# ML estimates for known or invented materials

Within ML-r2SCAN+rVV10 with HSE06 band edges, an As substitutional on Se in Rb₃GePSe₇ (P-1) (remark: further charges may be stable) is found to have an ε(0/−) − Ev of 1.28 eV.

Ba3InAs3 (Pnma) was studied in ML-r2SCAN+rVV10, where its effective hole mass equals 0.73 m_e.

Within ML-HSE06+SOC, InAs/Al0.0625Ga0.9375P0.875Sb0.125 on InP(001) (remark: this method failed a lab check) is found to have a VBM of InAs relative to Al₀.₀₆₂₅Ga₀.₉₃₇₅P₀.₈₇₅Sb₀.₁₂₅ of 0.05 eV.

Within ML-r2SCAN+rVV10 with HSE06 band edges, Zr(0001) on LaAlO3(10−10) (rhombohedral perovskite structure) is found to have a Schottky barrier to the conduction band of 1.21 eV.

Within ML-HSE06 on a learned potential's paths, S migration by the interstitial mechanism in NaSc2GeBiS8 (P4/nnc) (path: the easiest) is found to have a barrier height for migration of 0.74 eV.

Within ML-r2SCAN+U, Pd₃CrO₆ (R-3) (remark: without LO-TO splitting) is found to have a highest Γ-point phonon frequency of 640 cm-1.

In vacancy migration in CeAlV₂InO₈ (P2) (ion charge: 3, path: the easiest) was studied in ML-r2SCAN on a learned potential's paths, where its barrier height for migration equals 2.24 eV.

crystalline MoTiN₂ on HfO₂ was studied in ML-r2SCAN (remark: a learned potential made the glass), where its unrelaxed Wad equals 1.99 J/m^2.

Within ML-r2SCAN, Be₃Si on SiO₂ (remark: a learned potential made the glass) is found to have an unrelaxed Wad of 1.52 J/m^2.

Within ML-r2SCAN+D4, ZnSbP (P3m1) is found to have an estimated energy gap of 0.00 eV.

Within ML-HSE06, In₂NiF₈ (P2₁/c) is found to have an estimated energy gap of 4.67 eV.

Within ML-r2SCAN, Zr₉HfO₂₀ (C2/m) is found to have a modulus of rigidity (G) of 94 GPa.

Within ML-r2SCAN+rVV10, TeP₂Ru₂Se (I4/mmm) is found to have a modulus of rigidity (G) of 101 GPa.

Within ML-r2SCAN, cobalt dissolved at low concentration in Sn (tin) (I4₁/amd) is found to have a solution energy referenced to the solute's elemental chemical potential of 1.30 eV.

Y₃HO₂S₂ (P3m1) was studied in ML-HSE06, where its estimated energy gap equals 3.72 eV.

Within ML-r2SCAN+rVV10 with HSE06 band edges, Th (110) [Fm-3m] on top of ScPtSb (110) [F-43m] (remark: this method failed a lab check) is found to have a Schottky barrier to the conduction band of 0.78 eV.

Within ML-r2SCAN, monoclinic praseodymium aluminum borate is found to have an effective hole mass of 5.7 m_e.

Within ML-r2SCAN+rVV10, RbPaI₂Br₈ (P-1) is found to have an effective mass of electrons of 15.9 m_e.

non-crystalline (SiO₂)₀.₇₁₈(Ta₂O₅)₀.₂₈₂ was studied in ML-r2SCAN (remark: a learned potential made the glass), where its static dielectric constant equals 8.1.

Within ML-r2SCAN, Fe₂MgPd₂ (Immm) is found to have a formation energy per atom of -0.20 eV per atom.

Sc₆Nb₂C₇ (P4₃32) was studied in ML-r2SCAN, quasi-harmonic to first order, where its average linear CTE at 300 K (r2SCAN) equals 6.7 10⁻⁶/K.

Within ML-r2SCAN+rVV10, amorphous H60P21B19 oxide (remark: a learned potential made the glass) is found to have an energy of formation from the elements of -2.07 eV per atom.

a film of RuAl (110) on Ti-terminated CaTiO₃ (010) was studied in ML-r2SCAN+rVV10 with HSE06 band edges, where its Schottky barrier to the conduction band equals 0.48 eV.

Ag (110) [Fm-3m] on top of LaVO₄ (010) [P2₁/c] was studied in ML-r2SCAN+rVV10 with HSE06 band edges (remark: this method failed a lab check), where its Schottky barrier to the conduction band equals 0.76 eV.